Machine-learning estimates (not calculations)

- Cs₂Pd₃S₄ (space group Fddd, no. 70), at 300 kelvin: ML-r²SCAN isotopically pure lattice thermal conductivity 2.42 W/(m K)
- As₈Ba₈Ca₃Sr (space group P2/m, no. 10): ML-r2SCAN+rVV10 shear modulus 17.0 GPa
- ordered Mg₂.₅Zn₀.₅Sb₂ (space group I2₁2₁2₁, no. 24): ML-r²SCAN mean lattice thermal conductivity with one isotope of each element at 300 K by the Boltzmann equation in r2SCAN 1.71 W/(m K)
- SrBaSi (space group Pnma), (101) surface, from the bulk band edges: ML-HSE06 ionization energy 2.48 eV
- junction between Ge and In₀.₃₁₂₅Ga₀.₆₈₇₅As₀.₈₁₂₅P₀.₁₈₇₅ grown on Ge(110): ML-HSE06 with spin–orbit coupling (remark: this method failed a lab check) hole barrier from the first layer into the second 0.50 eV
- CeCs₂O₄Rb₂ (space group C2/m, no. 12): ML-r²SCAN predicted band gap 1.95 eV
- Be₃CFe₄ (space group P4/mmm, no. 123), (103) surface plane: ML-GGA-PBEsol surface energy 2.92 J/m2
- Au₃La₂MgPt₂Rb₂ (space group P4mm, no. 99): ML-r²SCAN predicted band gap 0.00 eV